# A fitted model's guesses for real and hypothetical materials (not simulated directly)

ML-DD-RSH-CAM run on cesium thallium fluoride (Cs2Tl3F5) (space group C2/m, No. 12), point defect V_F (remark: further charges may be stable) finished: transition level above valence band (+1/0) = 3.8 eV